Estimates for ideal, clean interfaces

| Compound | Functional | Remark | Result |
|---|---|---|---|
| Y2C (0001) on NdCd (110) | surrogate r²SCAN+rVV10 | - | ideal work of separation (W_sep) 1.93 J/m^2 |
| Y(0001) on TiB(210) (FeB structure) | surrogate r²SCAN+rVV10 | this method has passed no lab check, and failed one on pairs that react | separation work 3.1 J/m^2 |